Learned estimates of DFT results for possibly hypothetical materials (not first-principles results)

Calculations on ZrLaOx glass (Zr:La = 96:4) with ML-r2SCAN+rVV10 (remark: a learned potential made the glass) yield a density of 5.6 g/cm^3. Calculations on indium zinc gallium oxide glass (In0.57Zn0.24Ga0.19O1.38) with ML-r2SCAN+rVV10 (remark: a learned potential made the glass) yield a density of 6.3 g/cm^3. Calculations on amorphous Si97Ba3 oxynitride with 66% N with ML-r2SCAN+rVV10 (remark: a learned potential made the glass) yield a density of 3.0 g/cm^3. Calculations on Ta0.52La0.33Hf0.15Ox glass with ML-r2SCAN+rVV10 (remark: a learned potential made the glass) yield a density of 7.6 g/cm^3. Calculations on Si0.53Al0.38Y0.09Ox glass with ML-r2SCAN+rVV10 (remark: a learned potential made the glass) yield a density of 2.8 g/cm^3. With ML-r2SCAN+rVV10, we obtain for tellurium tin oxide glass (Sn/(Te+Sn) = 0.3) (remark: a learned potential made the glass) a density of 5.7 g/cm^3. With ML-r2SCAN+rVV10, we obtain for Ta0.51Al0.32In0.17Ox glass (remark: a learned potential made the glass) a density of 6.6 g/cm^3. With ML-r2SCAN+rVV10, we obtain for amorphous Ni68B19La13 oxynitride with 22% N (remark: a learned potential made the glass) a density of 5.2 g/cm^3. With ML-r2SCAN+rVV10, we obtain for amorphous Ca47Si47Mg6 oxynitride with 47% N (remark: a learned potential made the glass) a density of 2.9 g/cm^3. With ML-r2SCAN+rVV10, we obtain for amorphous Zr47Ti29Si24 oxide (remark: a learned potential made the glass) a density of 4.2 g/cm^3. With ML-r2SCAN+rVV10, we obtain for Ca-Zr-Si-O-N glass (cation ratio Ca:Zr:Si = 45:38:17, N/(N+O) = 0.3) (remark: a learned potential made the glass) a density of 3.9 g/cm^3. With ML-r2SCAN+rVV10, we obtain for amorphous La74Zr26 oxynitride with 5% N (remark: a learned potential made the glass) a density of 6.0 g/cm^3. With ML-r2SCAN+rVV10, we obtain for amorphous In59Fe25Sn16 oxide (remark: a learned potential made the glass) a density of 6.5 g/cm^3. Calculations on amorphous Ta59Al29Ge12 oxide with ML-r2SCAN+rVV10 (remark: a learned potential made the glass) yield a density of 6.2 g/cm^3. With ML-r2SCAN+rVV10, we obtain for amorphous Al43B27Si15Nb15 oxide (remark: a learned potential made the glass) a density of 2.9 g/cm^3. Calculations on amorphous Ge24As39Te37 with ML-r2SCAN+rVV10 (remark: a learned potential made the glass) yield a density of 5.2 g/cm^3. Calculations on ZnHfOx glass (Zn:Hf = 78:22) with ML-r2SCAN+rVV10 (remark: a learned potential made the glass) yield a density of 6.7 g/cm^3. With ML-r2SCAN+rVV10, we obtain for amorphous Zr73Hf17Al10 oxide (remark: a learned potential made the glass) a density of 6.0 g/cm^3. With ML-r2SCAN meta-GGA, we obtain for amorphous Co59P35Hf6 (remark: a learned potential made the glass) a density of 8.1 g/cm^3. With ML-r2SCAN meta-GGA, we obtain for glassy Fe–Co–W–B (47 at.% Fe, 23 at.% Co, 14 at.% W and 16 at.% B) (remark: a learned potential made the glass) a density of 10.0 g/cm^3. Calculations on Al-Hf-O-N glass (cation ratio Al:Hf = 61:39, N/(N+O) = 0.5) with ML-r2SCAN+rVV10 (remark: a learned potential made the glass) yield a density of 6.3 g/cm^3. With ML-r2SCAN+rVV10, we obtain for Zr0.43Y0.37Bi0.11La0.09Ox glass (remark: a learned potential made the glass) a density of 5.9 g/cm^3. Calculations on amorphous Mo55Al25Hf20 oxide with ML-r2SCAN+rVV10 (remark: a learned potential made the glass) yield a density of 5.2 g/cm^3. With ML-r2SCAN meta-GGA, we obtain for glassy Fe–Hf–Ga (49 at.% Fe, 37 at.% Hf and 14 at.% Ga) (remark: a learned potential made the glass) a density of 11.1 g/cm^3. Calculations on glassy Ni–Ta–B (57 at.% Ni, 14 at.% Ta and 29 at.% B) with ML-r2SCAN meta-GGA (remark: a learned potential made the glass) yield a density of 10.2 g/cm^3. Calculations on Ge–Sb–Se–S glass (25 at.% Ge, 33 at.% Sb, 29 at.% Se and 13 at.% S) with ML-r2SCAN+rVV10 (remark: a learned potential made the glass) yield a density of 5.0 g/cm^3. Calculations on Sn0.56Ga0.21Ge0.18Zn0.05Ox glass with ML-r2SCAN+rVV10 (remark: a learned potential made the glass) yield a density of 6.0 g/cm^3. Calculations on In0.72W0.16Sn0.12Ox glass with ML-r2SCAN+rVV10 (remark: a learned potential made the glass) yield a density of 6.9 g/cm^3. Calculations on germanium hafnium zirconium oxide glass (Hf/(Ge+Hf+Zr) = 0.28, Zr/(Ge+Hf+Zr) = 0.22) with ML-r2SCAN+rVV10 (remark: a learned potential made the glass) yield a density of 5.8 g/cm^3. Calculations on Si-Zr-O-N glass (cation ratio Si:Zr = 56:44, N/(N+O) = 0.3) with ML-r2SCAN+rVV10 (remark: a learned potential made the glass) yield a density of 3.9 g/cm^3. With ML-r2SCAN+rVV10, we obtain for Si-P-O-N glass (cation ratio Si:P = 75:25, N/(N+O) = 0.65) (remark: a learned potential made the glass) a density of 2.9 g/cm^3. With ML-r2SCAN+rVV10, we obtain for amorphous Ge13Se8Te79 (remark: a learned potential made the glass) a density of 5.4 g/cm^3.